These calculated values have been blurred a little, so none is exact

4H-SiC, nearest-neighbor pair of a Si atom occupying a C site and As on the Si site
functional: approximate HSE06
remark: As_Si–Si_C can rearrange into a lower defect
binding energy (positive if they attract) (As_Si(+1) + Si_C(0) + 2 e⁻ → As_Si–Si_C(-1)): 0.84 eV

α-Al2O3, substitutional Ti on the Al site in the first coordination shell of a single Y atom replacing Al
functional: approximate HSE06
fixed-charge binding energy (q = +1): 0.19 eV

monoclinic HfO2, Al on the Hf site next to a H interstitial
functional: approximate HSE06
pair binding energy for a Fermi level at mid-gap: 0.64 eV